Q: What does ML-r2SCAN give for a (011̄2) slab of Si₄Ga (R3̄m)?
A: The surface energy is 1.11 J/m2.

Q: What does ML-r²SCAN+rVV10 give for a (0001) slab of hafnium ditelluride (P3̄m1)?
A: The surface energy is 0.17 J/m2.

Task: estimate the ML-r2SCAN result for a (110) slab of In₁₂SiSe₂₀ (I4̄).
Answer: surface energy 0.40 J/m2

Task: estimate the ML-r²SCAN+rVV10 result for a (201) slab of Sn₅Cd₇AsN₆ (P4/nmm).
Answer: surface energy 0.70 J/m2

Q: What does ML-r2SCAN give for a (130) slab of FeTaB₃ (Cmcm)?
A: The surface energy is 2.20 J/m2.

Task: estimate the ML-r2SCAN result for the (100) surface of Ta5GaC2 (Fmm2).
Answer: surface energy 2.74 J/m2

Task: estimate the ML-r²SCAN+rVV10 result for a (100) slab of Li₂Rb₃I₅ (Imm2).
Answer: surface energy 0.22 J/m2

Task: estimate the ML-r2SCAN result for the (130) surface of Pd3In2P (Cmcm).
Answer: surface energy 1.00 J/m2